Estimated by a model fitted to DFT

Formula; Case; Functional; Fermi-level-dependent binding energy at the valence band's top [eV]
α-Al2O3; F in place of one O atom next to a Co atom at an interstitial site; surrogate HSE06; -1.12